Surrogate-model predictions

crystal  space group  case  functional  remark  result
2H-MoS2  P63/mmc  complex of Te at a S site and a H interstitial  ML-estimated HSE06  shallow levels aren't counted  transition level above valence band (0/-1) 1.1 eV
InGaZnO4  P2/m  complex of Y substituting for In and W substituting for In at nearest-neighbour separation, an ordered alloy  ML-estimated HSE06  shallow levels aren't counted  E(+2/+1) − E_VBM 2.62 eV
germanium  -  extra Li atom between lattice sites paired with Te substituting for Ge at nearest-neighbour distance  ML-predicted HSE06  shallow levels aren't counted  location of ε(+3/+1) above the valence band edge 0.44 eV
C-type Y2O3  -  carbon in place of one oxygen atom next to niobium at an yttrium site  ML-estimated HSE06  shallow levels aren't counted  position of the 0/-1 level above the VBM 4.43 eV
rutile SnO2  -  interstitial Mn beside C in place of one O atom  ML-predicted HSE06  shallow levels aren't counted  thermodynamic charge transition level (+5/+4) from the valence band 0.95 eV
polar orthorhombic HfO2  -  W occupying one Hf site paired with the Hf monovacancy at nearest-neighbour distance  surrogate HSE06  shallow levels aren't counted  thermodynamic -5/-8 level above the valence band 5.62 eV
B3 AlAs  -  Ta-on-Al substitution next to the H interstitial  ML-estimated HSE06  shallow levels aren't counted  ε(+1/0) − E_V 1.41 eV
β-Si3N4  -  Se on the N sublattice as a nearest neighbour of La on the Si sublattice  estimated HSE06  shallow levels aren't counted  0/-2 ionization level above the VBM 5.1 eV
wurtzite GaN  P63mc  nearest-neighbour configuration of Li occupying one Ga site and Ti on the Ga sublattice  ML-predicted HSE06  shallow levels aren't counted  location of ε(+1/0) above the valence band edge 0.15 eV
wurtzite ZnO  -  nearest-neighbor pair of a Sn_Zn substitution and Ge replacing a Zn atom  surrogate HSE06  shallow levels aren't counted  ε(+4/+2) referenced to the valence band edge 1.4 eV
w-AlN  -  complex of In on the Al site and substitutional Zr on the Al sublattice  ML-predicted HSE06  shallow levels aren't counted  ε(+1/0) − E_V 4.49 eV
silicon  -  nearest-neighbour configuration of one C atom in an interstitial position and the Mn_i defect  ML-predicted HSE06  shallow levels aren't counted  thermodynamic +1/0 level above the valence band 0.84 eV
HfZrO4  Pc  Na occupying one Hf site and interstitial Cr side by side, an ordered alloy  ML-predicted HSE06  shallow levels aren't counted  ε(-1/-2) referenced to the valence band edge 3.58 eV
ceria (CeO2)  Fm-3m  nearest-neighbor pair of a Cu_i interstitial and scandium on the cerium site  estimated HSE06  shallow levels aren't counted  transition level above valence band (+2/+1) 0.77 eV
zinc-blende GaAs  -  first-neighbour pair formed by interstitial Be and C occupying one As site  ML-HSE06  shallow levels aren't counted  +1/-1 level, VBM-referenced 1.31 eV
A-La2O3  -  complex of Sn incorporated on the La sublattice and a vanadium interstitial defect  estimated DFT-HSE06  shallow levels aren't counted  charge-state transition level (0/−) referenced to the VBM 4.23 eV